Formula, Symmetry, System, Functional, Remark, Result
Ba3FeO8Si2, "P-3m1, #164", -, ML-r²SCAN+U, -, modulus of rigidity (G) 47.1 GPa
B3CaCr, "P21/m, #11", "Ca and Cr on each other's sites, charge: 0", ML-DFT-r2SCAN, -, close anti-site pair energy 3.54 eV
interface between crystalline MoTaN2 and Al2O3, -, -, ML-DFT-r2SCAN, a learned potential made the glass, work per unit area to separate the interface without relaxation 1.25 J m⁻²
orthorhombic Ca3VN3(001) covered by monoclinic CuAl(11-2), -, -, ML-r²SCAN+rVV10, this method failed a lab check, work of separation W_sep 1.86 J m⁻²